Machine-learning estimates for materials that may not exist (not simulated directly):

We ran ML-HSE06 + spin-orbit coupling on the junction between ZnxCd1−xSe (x = 0.3125) and In0.5Al0.5As0.1875Sb0.8125, strained to Zn0.25Cd0.75Se (001) (remark: this method failed a lab check) and found that its hole barrier from the first layer into the second is -1.41 eV.
We ran ML-HSE06 + spin-orbit coupling on the junction between In0.4375Ga0.5625As0.9375Sb0.0625 and In0.4375Al0.5625As0.6875Sb0.3125, strained to GaSb (110) (remark: this method failed a lab check) and found that its hole barrier from the first layer into the second is 0.13 eV.
We ran ML-HSE06 + spin-orbit coupling on the junction between germanium and Si1−xGex (x = 0.53125), strained to Si0.59Ge0.41 (001) (remark: this method failed a lab check) and found that its hole barrier from the first layer into the second is 0.51 eV.
When the junction between AlxGa1−xSb (x = 0.125) and GaAs1−xPx (x = 0.25), strained to InAs (001) is calculated with ML-HSE06 + spin-orbit coupling (remark: this method failed a lab check), the hole barrier from the first layer into the second is 0.26 eV.